Machine-learning estimates, not calculations

P6/mmm YB₂ (10-11) on top of P4₂/mnm ZnF₂ (100) / surrogate r²SCAN+rVV10 (remark: this method failed a lab check: work of separation) / work of separation W_sep 2.49 J m-2
Pnnm Pd₂B (110) on top of P-6m2 WC (10-10) / surrogate r²SCAN+rVV10 / work of separation W_sep 2.45 J m-2
P6₃mc GaN (11-20) on top of Pa-3 FeS₂ (100) / surrogate r²SCAN+rVV10 / work of separation W_sep 2.29 J m-2
Cmc2₁ HfGeTe₄ (010) on top of P6₃/mmc SrIn₂P₂ (0001) / surrogate r²SCAN+rVV10 / work of separation W_sep 0.75 J m-2